{"formula": "Ga₀.₃₇₅Al₀.₆₂₅Sb/GaSb₀.₈₇₅As₀.₁₂₅ heterostructure (substrate: GaSb(110))", "xc": "ML-HSE06 + SOC", "remark": "this method failed a lab check", "electron barrier from the first layer into the second [eV]": -0.6}
{"formula": "Ge0.9375Sn0.0625/Si0.6875Ge0.3125 on In0.325Ga0.675As(110)", "xc": "ML-HSE06 + SOC", "remark": "this method failed a lab check", "electron barrier from the first layer into the second [eV]": 0.0}
{"formula": "GaP₀.₀₆₂₅As₀.₉₃₇₅/AlP₀.₅₆₂₅As₀.₄₃₇₅ heterostructure (substrate: GaAs(110))", "xc": "ML-HSE06 + SOC", "remark": "this method failed a lab check", "electron barrier from the first layer into the second [eV]": -0.1}
{"formula": "Al₀.₃₁₂₅In₀.₆₈₇₅As/GaAs heterostructure (substrate: GaSb(001))", "xc": "ML-HSE06 + SOC", "remark": "this method failed a lab check", "electron barrier from the first layer into the second [eV]": -0.2}
{"formula": "CdSe/In0.375Al0.625As0.8125P0.1875 on CdTe(001)", "xc": "ML-HSE06 + SOC", "remark": "this method failed a lab check", "electron barrier from the first layer into the second [eV]": 0.4}
{"formula": "AlSb₀.₇₅As₀.₂₅/Ga₀.₉₃₇₅Al₀.₀₆₂₅Sb heterostructure (substrate: In₀.₆₈₇₅Ga₀.₃₁₂₅As(001))", "xc": "ML-HSE06 + SOC", "remark": "this method failed a lab check", "electron barrier from the first layer into the second [eV]": 0.0}
{"formula": "Cd₀.₇₅Hg₀.₂₅Te/Zn₀.₁₈₇₅Cd₀.₀₆₂₅Mg₀.₇₅Te heterostructure (substrate: CdTe(001))", "xc": "ML-HSE06 + SOC", "remark": "this method failed a lab check", "electron barrier from the first layer into the second [eV]": 1.1}
{"formula": "CdSe/In₀.₆₈₇₅Al₀.₃₁₂₅As₀.₈₇₅Sb₀.₁₂₅ heterostructure (substrate: AlSb(110))", "xc": "ML-HSE06 + SOC", "remark": "this method failed a lab check", "electron barrier from the first layer into the second [eV]": 0.0}
{"formula": "In₀.₇₅Ga₀.₂₅As₀.₅Sb₀.₅/MgSe heterostructure (substrate: In₀.₅₆₂₅Al₀.₀₆₂₅Ga₀.₃₇₅As(001))", "xc": "ML-HSE06 + SOC", "remark": "this method failed a lab check", "electron barrier from the first layer into the second [eV]": 0.8}
{"formula": "GaAs/AlAs₀.₁₂₅P₀.₂₅Sb₀.₆₂₅ heterostructure (substrate: Cd₀.₀₆₂₅Mg₀.₉₃₇₅Se(110))", "xc": "ML-HSE06 + SOC", "remark": "this method failed a lab check", "electron barrier from the first layer into the second [eV]": 0.8}
{"formula": "CdS0.5625Te0.4375/Hg0.4375Cd0.125Mg0.4375Se on Al0.1875Ga0.8125Sb(001)", "xc": "ML-HSE06 + SOC", "remark": "this method failed a lab check", "electron barrier from the first layer into the second [eV]": -0.3}
{"formula": "InP/Ge heterostructure (substrate: GaAs(001))", "xc": "ML-HSE06 + SOC", "remark": "this method failed a lab check", "electron barrier from the first layer into the second [eV]": 0.1}
{"formula": "Al₀.₆₈₇₅Ga₀.₃₁₂₅As₀.₅Sb₀.₅/In₀.₉₃₇₅Al₀.₀₆₂₅As₀.₅P₀.₅ heterostructure (substrate: In₀.₆₂₅Al₀.₃₇₅As(001))", "xc": "ML-HSE06 + SOC", "remark": "this method failed a lab check", "electron barrier from the first layer into the second [eV]": -0.9}
{"formula": "In0.75Ga0.25As0.75Sb0.25/GaAs0.1875Sb0.8125 on In0.875Al0.125As(001)", "xc": "ML-HSE06 + SOC", "remark": "this method failed a lab check", "electron barrier from the first layer into the second [eV]": 0.6}
{"formula": "Al₀.₉₃₇₅In₀.₀₆₂₅Sb/InSb heterostructure (substrate: GaSb(001))", "xc": "ML-HSE06 + SOC", "remark": "this method failed a lab check", "electron barrier from the first layer into the second [eV]": -0.6}
{"formula": "CdS0.8125Se0.1875/GaP0.5Sb0.5 on AlAs0.25Sb0.75(110)", "xc": "ML-HSE06 + SOC", "remark": "this method failed a lab check", "electron barrier from the first layer into the second [eV]": 0.3}
{"formula": "AlSb₀.₉₃₇₅As₀.₀₆₂₅/AlSb heterostructure (substrate: GaSb(001))", "xc": "ML-HSE06 + SOC", "remark": "this method failed a lab check", "electron barrier from the first layer into the second [eV]": 0.0}
{"formula": "Hg0.375Mg0.625Se/Cd0.0625Mg0.9375S0.8125Te0.1875 on InP(001)", "xc": "ML-HSE06 + SOC", "remark": "this method failed a lab check", "electron barrier from the first layer into the second [eV]": 1.2}
{"formula": "Ga₀.₁₈₇₅In₀.₈₁₂₅As/Al₀.₆₈₇₅In₀.₃₁₂₅As heterostructure (substrate: AlAs(001))", "xc": "ML-HSE06 + SOC", "remark": "this method failed a lab check", "electron barrier from the first layer into the second [eV]": 0.9}
{"formula": "GaP₀.₆₂₅As₀.₃₇₅/In₀.₁₈₇₅Ga₀.₈₁₂₅As₀.₈₁₂₅P₀.₁₈₇₅ heterostructure (substrate: Ge(110))", "xc": "ML-HSE06 + SOC", "remark": "this method failed a lab check", "electron barrier from the first layer into the second [eV]": -0.2}
{"formula": "MgS₀.₂₅Se₀.₆₂₅Te₀.₁₂₅/In₀.₂₅Al₀.₇₅As₀.₆₂₅Sb₀.₃₇₅ heterostructure (substrate: InP(001))", "xc": "ML-HSE06 + SOC", "remark": "this method failed a lab check", "electron barrier from the first layer into the second [eV]": 0.1}
{"formula": "Al0.125Ga0.875As/Hg0.25Cd0.75S0.375Se0.625 on AlAs0.5625Sb0.4375(001)", "xc": "ML-HSE06 + SOC", "remark": "this method failed a lab check", "electron barrier from the first layer into the second [eV]": -0.6}
{"formula": "Ge₀.₉₀₆₂₅Si₀.₀₉₃₇₅/In₀.₅Ga₀.₅As₀.₈₇₅P₀.₁₂₅ heterostructure (substrate: In₀.₃₇₅Ga₀.₆₂₅As(001))", "xc": "ML-HSE06 + SOC", "remark": "this method failed a lab check", "electron barrier from the first layer into the second [eV]": -0.1}
{"formula": "GaN/Zn₀.₉₃₇₅Cd₀.₀₆₂₅O heterostructure (substrate: ZnO(0001))", "xc": "ML-HSE06 + SOC", "remark": "this method failed a lab check", "electron barrier from the first layer into the second [eV]": -0.5}